Q: What does ML-HSE06 hybrid DFT give for the (010) surface of Na3F8 (space group P21/c) (from the bulk band edges)?
A: The IP is 9.9 eV.

Q: What does ML-HSE06 hybrid DFT give for a (101̄) slab of Tl₂S₃ (space group #15) (from the bulk band edges)?
A: The IP is 5.0 eV.

Task: estimate the ML-r2SCAN meta-GGA result for the (1-10) surface of Rb6MgSc2Ni2S9 (space group P-1) (from the bulk band edges).
Answer: IP 3.6 eV

Task: estimate the ML-HSE06 hybrid DFT result for the (201) surface of SrCaRhF7 (space group Pnma) (from the bulk band edges).
Answer: IP 7.8 eV

Task: estimate the ML-HSE06 hybrid DFT result for the (100) surface of Ca5(AsO4)3F (space group P-1) (from the bulk band edges).
Answer: IP 7.7 eV

Task: estimate the ML-r2SCAN+rVV10 result for a (010) slab of Sr₅In₂As₆ (space group #55) (from the bulk band edges).
Answer: IP 2.6 eV

Task: estimate the ML-HSE06 hybrid DFT result for a (001) slab of ScOF (space group #59) (from the bulk band edges).
Answer: IP 9.2 eV

Task: estimate the ML-r2SCAN+U+rVV10 result for a (010) slab of TiOCl (space group #59) (from the bulk band edges).
Answer: IP 5.9 eV

Q: What does ML-r2SCAN meta-GGA give for a (101) slab of SrCN₂ (space group #62) (from the bulk band edges)?
A: The IP is 4.6 eV.

Task: estimate the ML-HSE06 hybrid DFT result for a (011) slab of Na₂Ti₂O₅ (space group #46) (from the bulk band edges).
Answer: IP 6.1 eV

Q: What does ML-HSE06 hybrid DFT give for the (100) surface of Bi2Cu2O5 (space group Pbcm) (from the bulk band edges)?
A: The IP is 5.7 eV.

Q: What does ML-HSE06 hybrid DFT give for the (20-1) surface of Ga2O3 (space group C2/m) (from the bulk band edges)?
A: The IP is 9.2 eV.

Task: estimate the ML-HSE06 hybrid DFT result for a (101̄) slab of Cu₂WS₇ (space group #4) (from the bulk band edges).
Answer: IP 5.9 eV

Task: estimate the ML-r2SCAN meta-GGA result for the (001) surface of SrRbVO4 (space group P21/m) (from the bulk band edges).
Answer: IP 5.2 eV

Q: What does ML-r2SCAN+U give for a (100) slab of FeAlO(PO₄) (space group #14) (from the bulk band edges)?
A: The IP is 6.7 eV.

Q: What does ML-r2SCAN meta-GGA give for a (100) slab of Ba₂Sc₂O₅ (space group #71) (from the bulk band edges)?
A: The IP is 4.0 eV.

Q: What does ML-HSE06 hybrid DFT give for the (110) surface of Ra2CoSi2O7 (space group C2/c) (from the bulk band edges)?
A: The IP is 5.7 eV.

Q: What does ML-HSE06 hybrid DFT give for a (010) slab of (H₃O)In(H₅O₂)F₅·2H₂O (space group #7) (from the bulk band edges)?
A: The IP is 9.6 eV.

Task: estimate the ML-r2SCAN+U result for a (110) slab of YNiFe₃O₇ (space group #64) (from the bulk band edges).
Answer: IP 5.4 eV

Q: What does ML-r2SCAN+rVV10 give for a (010) slab of C₄H₈N₁₀O₄ (space group #14) (from the bulk band edges)?
A: The IP is 6.7 eV.

Task: estimate the ML-r2SCAN+U result for the (132) surface of BaV2O6 (space group C2/c) (from the bulk band edges).
Answer: IP 8.0 eV

Q: What does ML-HSE06 hybrid DFT give for the (110) surface of PbGaF5 (space group Pbcm) (from the bulk band edges)?
A: The IP is 9.2 eV.

Task: estimate the ML-r2SCAN+rVV10 result for the (0001) surface of CrGeTe3 (space group R-3) (from the bulk band edges).
Answer: IP 5.2 eV

Task: estimate the ML-r2SCAN meta-GGA result for a (001) slab of Mn₂FeAsO₆ (space group #14) (from the bulk band edges).
Answer: IP 5.2 eV